## Zr$_{3}$La$_{3}$Au$_{2}$ [Pmm2, #25]
ML-r²SCAN results
single-crystal elastic constant C11: 101 GPa

## Al$_{4}$Rh$_{5}$ [C2/m, #12]
ML-r2SCAN+rVV10 results
single-crystal elastic constant C11: 336 GPa

## Ag$_{2}$CuSiSe$_{4}$ [I$\bar{4}$, #82]
ML-r2SCAN+rVV10 results
single-crystal elastic constant C11: 73 GPa

## Sc2Ga3 [P4/m]
ML-r²SCAN results
single-crystal elastic constant C11: 150 GPa

## Gd$_{2}$Co$_{2}$C$_{3}$ [I$\bar{4}$3m, #217]
ML-r²SCAN results
single-crystal elastic constant C11: 262 GPa

## BeCdSn$_{2}$Se$_{15}$S [P$\bar{1}$, #2]
ML-r2SCAN+rVV10 results
single-crystal elastic constant C11: 41 GPa

## Li$_{2}$RaMg(PO$_{4}$)$_{2}$ [P$\bar{3}$, #147]
ML-r²SCAN results
single-crystal elastic constant C11: 171 GPa

## Eu$_{6}$Ru$_{2}$Al [C2/m, #12]
ML-r²SCAN results
single-crystal elastic constant C11: 53 GPa